Calculated results with some random noise added

At the approximate HSE06 hybrid DFT level, a pair made of Hf-site In and Hf-site Sr (InHf–SrHf) in monoclinic HfO$_2$ (remark: the host may rearrange around In_Hf–Sr_Hf(-1)) shows an E(−/3−) - E$_{VBM}$ of 1.58 eV.